# Learned estimates of DFT results for possibly hypothetical materials

ML-r²SCAN run on Ba6Sr12Ca5La10Au3 [Cmmm], (001) surface finished: surface formation energy = 0.42 J m⁻²